Estimates for ideal, clean interfaces

- Bi(0001) [R-3m]/K2Se(111) [Fm-3m]: surrogate r2SCAN+rVV10 (remark: this method failed a lab check: work of separation) work of interfacial separation 0.24 J m⁻²
- Ta2C(10-10) [P-3m1]/TbZn(100) [Pm-3m]: surrogate r2SCAN+rVV10 work of interfacial separation 4.35 J m⁻²
- Ta3Al2C(100) [P4_132]/MoP2(010) [Cmc2_1]: surrogate r2SCAN+rVV10 work of interfacial separation 3.01 J m⁻²
- P-62m TaN(11-20) on Imm2 Cu2SnTe3(010): surrogate r2SCAN+rVV10 work of interfacial separation 0.69 J m⁻²
- TaB(010) [Cmcm]/LaBi(100) [Fm-3m]: surrogate r2SCAN+rVV10 work of interfacial separation 2.39 J m⁻²
- WN(0001) [P-6m2]/Co2MnSn(111) [Fm-3m]: surrogate r2SCAN+rVV10 work of interfacial separation 5.87 J m⁻²
- P63/mmc Os(0001) on P63/mmc La(0001): surrogate r2SCAN+rVV10 work of interfacial separation 3.72 J m⁻²
- NbSi2(10-10) [P6_222]/MgCu2(100) [Fd-3m]: surrogate r2SCAN+rVV10 work of interfacial separation 3.18 J m⁻²
- P63/mmc Ti(0001) on I-42d CaGeN2(110): surrogate r2SCAN+rVV10 (remark: this method failed a lab check: work of separation) work of interfacial separation 3.13 J m⁻²
- P63/mmc Ti(10-10) on I-42m V3S(100): surrogate r2SCAN+rVV10 work of interfacial separation 4.39 J m⁻²
- Pm-3m ThRh3(100) on R-3m KDyS2(0001): surrogate r2SCAN+rVV10 (remark: this method failed a lab check: work of separation) work of interfacial separation 0.45 J m⁻²
- HfZrO4(001) [P-1] [baddeleyite (001)]/InF3(10-14) [R-3c]: surrogate r2SCAN+rVV10 work of interfacial separation 1.89 J m⁻²
- Mg2Sn(111) [Fm-3m]/SbI3(0001) [R-3]: surrogate r2SCAN+rVV10 work of interfacial separation 0.38 J m⁻²
- CuAu(101) [P4/mmm]/Ru7B3(0001) [P6_3mc]: surrogate r2SCAN+rVV10 work of interfacial separation 3.48 J m⁻²
- Co2FeAl(110) [Fm-3m]/InTe(111) [Fm-3m]: surrogate r2SCAN+rVV10 work of interfacial separation 1.83 J m⁻²
- Pd2Si(10-10) [P-62m]/CuInO2(11-20) [R-3m]: surrogate r2SCAN+rVV10 (remark: this method failed a lab check: work of separation) work of interfacial separation 1.61 J m⁻²
- Sr(001) on TaN(11−20) (ε-TaN structure): surrogate r2SCAN+rVV10 (remark: this method has passed no lab check, and failed one on pairs that react) work of separation (WoS) 1.9 J m⁻²
- AgInSe2(101) [I-42d]/YNiSb(110) [F-43m]: surrogate r2SCAN+rVV10 work of interfacial separation 1.43 J m⁻²
- Pm-3m LaZn(110) on P63/mmc BN(0001): surrogate r2SCAN+rVV10 (remark: this method failed a lab check: work of separation) work of interfacial separation 0.4 J m⁻²
- P-3m1 PtTe2(0001) on P21/m Ir4Si5(10-1): surrogate r2SCAN+rVV10 work of interfacial separation 1.07 J m⁻²
- LaCd(100) [Pm-3m]/GaAs(100) [F-43m]: surrogate r2SCAN+rVV10 (remark: this method failed a lab check: work of separation) work of interfacial separation 3.32 J m⁻²
- PrCd(111) [Pm-3m]/Ta2AlC(0001) [P6_3/mmc]: surrogate r2SCAN+rVV10 work of interfacial separation 3.06 J m⁻²
- GaSb(100) [F-43m]/CaGa2As2(11-20) [R-3m]: surrogate r2SCAN+rVV10 work of interfacial separation 0.85 J m⁻²
- I4/mcm Mo2B(101) on P42/mnm TaO2(110): surrogate r2SCAN+rVV10 work of interfacial separation 2.48 J m⁻²